A fitted model's guesses for possibly hypothetical materials (not simulated directly).

ML-r²SCAN run on rhombohedral Al1 Cu1 Rh1 Sb1 Ta2 in R3m, #160, neutral vacancy on the Cu sublattice (V_Cu), Cu-rich finished: formation energy E_f = 2.2 eV
ML-r²SCAN run on tetragonal Ca1 In3 Zn1 in I4mm, #107, neutral vacancy on the Zn sublattice (V_Zn), Zn-rich finished: formation energy E_f = 0.5 eV
ML-r²SCAN run on InOF in Fddd, neutral O vacancy, O-rich finished: formation energy E_f = 4.3 eV
ML-r2SCAN+rVV10 run on rhombohedral Hg1 In4 P4 Se1 in R3m, #160, neutral vacancy on the Hg sublattice (V_Hg), Hg-rich finished: formation energy E_f = 1.7 eV